Surrogate-model predictions for materials that may not exist

Calculations on Ti2NbGa (Fm-3m) with ML-r²SCAN yield a bare plasma frequency ω_pl of 4.0 eV.
With ML-r²SCAN, we obtain for AlSb4Se6S2 (P2) a bare plasma frequency ω_pl of 1.8 eV.
Calculations on Ca3La4Si4S5 (R-3m) with ML-r²SCAN yield a bare plasma frequency ω_pl of 2.4 eV.
Calculations on CaPtGe (P213) with ML-r²SCAN yield a bare plasma frequency ω_pl of 3.0 eV.
With ML-r²SCAN, we obtain for ThSiN (P4/nmm) an unscreened plasma frequency ω_p from the r²SCAN functional of 5.0 eV.
With ML-r²SCAN, we obtain for MgAg6Au5 (Fm-3m) a bare plasma frequency ω_pl of 7.9 eV.
Calculations on MgAlSiBiPd12 (Pmn2_1) with ML-r²SCAN yield a bare plasma frequency ω_pl of 3.2 eV.
Calculations on MgIrGe (P4/nmm) with ML-r²SCAN yield a bare plasma frequency ω_pl of 4.5 eV.
Calculations on CaZnCu9Sn3 (P3) with ML-r²SCAN yield a bare plasma frequency ω_pl of 4.1 eV.
With ML-r²SCAN, we obtain for Y4CoIn (C2/c) a bare plasma frequency ω_pl of 1.7 eV.
With ML-r²SCAN, we obtain for Sc2Pt4InSb (P-3m1) a bare plasma frequency ω_pl of 4.4 eV.
Calculations on MnPd2Ti5 (Pbam) with ML-r²SCAN yield a bare plasma frequency ω_pl of 2.6 eV.
Calculations on Pt4AlMg3 (Pm) with ML-r²SCAN yield a bare plasma frequency ω_pl of 5.7 eV.
With ML-r²SCAN, we obtain for Nb6MnRu (I4/mmm) a bare plasma frequency ω_pl of 4.8 eV.
Calculations on Th2V2C3 (C2/m) with ML-r²SCAN yield a bare plasma frequency ω_pl of 3.0 eV.
With ML-r2SCAN+rVV10, we obtain for Ag4Bi2SbIrSe4O4 (P3) a bare plasma frequency ω_pl of 1.0 eV.
Calculations on CsAu3Si2 (P6/mmm) with ML-r²SCAN yield a bare plasma frequency ω_pl of 4.9 eV.
Calculations on Y4GaTeSe2 (I-42m) with ML-r²SCAN yield a bare plasma frequency ω_pl of 3.1 eV.
Calculations on Zr10AlSb6O (P-31m) with ML-r²SCAN yield a bare plasma frequency ω_pl of 2.4 eV.
Calculations on Sc4COS2 (P2/m) with ML-r²SCAN yield a bare plasma frequency ω_pl of 3.9 eV.
Calculations on Rh5In6 (Immm) with ML-r²SCAN yield a bare plasma frequency ω_pl of 4.1 eV.
Calculations on Sc6TiV2As8P (C2/m) with ML-r²SCAN yield a bare plasma frequency ω_pl of 1.8 eV.
With ML-r²SCAN, we obtain for TaRh8 (P-1) a bare plasma frequency ω_pl of 4.6 eV.
Calculations on Sr3Zr2Al9 (Immm) with ML-r²SCAN yield a bare plasma frequency ω_pl of 2.6 eV.
Calculations on RbY20Ge18Te2 (Cmmm) with ML-r2SCAN, from the Fermi surface yield an average plasma frequency of 2.0 eV.
Calculations on VWMn4 (F-43m) with ML-r²SCAN yield a bare plasma frequency ω_pl of 2.0 eV.
Calculations on Ba2La3Si4 (C2/m) with ML-r²SCAN yield a bare plasma frequency ω_pl of 1.6 eV.
With ML-r²SCAN, we obtain for La8C3NSe4 (R-3m) a bare plasma frequency ω_pl of 2.5 eV.
Calculations on SrAgNiSn2 (I-4m2) with ML-r²SCAN yield a bare plasma frequency ω_pl of 5.0 eV.
Calculations on CuHf4S8 (R-3m) with ML-r²SCAN yield a bare plasma frequency ω_pl of 2.6 eV.
With ML-r²SCAN, we obtain for Ni2CoSi (P4/mmm) a bare plasma frequency ω_pl of 2.4 eV.
With ML-r²SCAN, we obtain for YZnB3 (P2_1/m) a bare plasma frequency ω_pl of 3.8 eV.